{"formula": "V2Ni3S8", "sg": "Pbam", "case": "Ni antisite on the vanadium site, in the growth that favours it most", "xc": "ML-r2SCAN with HSE06 band edges", "remark": "further charges may be stable", "formation energy with the Fermi level at midgap [eV]": 1.19}
{"formula": "AlIn2Ga2As5", "sg": "R3m", "case": "As self-interstitial, in the growth that favours it most", "xc": "ML-r2SCAN+rVV10 with HSE06 band edges", "remark": "further charges may be stable", "formation energy with the Fermi level at midgap [eV]": 2.69}